Properties predicted by machine learning for possibly hypothetical materials (not calculations):

| formula | space group | case | method | result |
|---|---|---|---|---|
| rhombohedral CaY2CdMoO7 | No. 146 | - | ML-r2SCAN with spin–orbit coupling | spin-splitting coefficient α for conduction electrons 0.078 eV Å |
| CaZnF4(001) (I4_1/a)/silica(10-10) (P3_221), lattice match 3 | - | - | ML-r2SCAN+rVV10 with HSE06 band edges | conduction band discontinuity ΔEc (positive if higher in the film) -0.9 eV |
| YInGeO5 | Pbam | - | ML-DFT-r2SCAN | ionic part of the relative permittivity 9 |
| rhombohedral HgBSe | No. 166 | - | ML-r2SCAN+rVV10 | R(650 nm) 37 % |
| tetragonal BaLaAg2 | No. 123 | - | ML-DFT-r2SCAN | imaginary dielectric function ε2 (interband only) at 3 eV 8 |
| rhombohedral Ti8V2Cu2Ni2Sn | No. 166 | - | ML-DFT-r2SCAN | magnetic moment 0.00 Bohr magnetons per atom |
| rhombohedral Sr2AuO2Cl | No. 166 | - | ML-DFT-r2SCAN | r²SCAN bandgap excluding SOC 3.2 eV |
| LiB3V2S8 | Imm2 | - | ML-DFT-r2SCAN | net magnetization 0.00 T |
| rhombohedral AuSn3S6 | No. 166 | - | ML-DFT-r2SCAN | imaginary dielectric function ε2 (interband only) at 3 eV 6.5 |
| Be5Ir2O10 | C2221 | (110) surface, from the bulk band edges | ML-DFT-HSE06 | E_vac − E_CBM 5.6 eV |
| cubic Dy2SiSb2P6Pt4 | No. 216 | - | ML-DFT-r2SCAN | ΣI_IR 3756 km/mol |
| Ca2Pd3Sn2 | R-3m | - | ML-DFT-r2SCAN | wavelength of the dip in reflectivity 449 nm |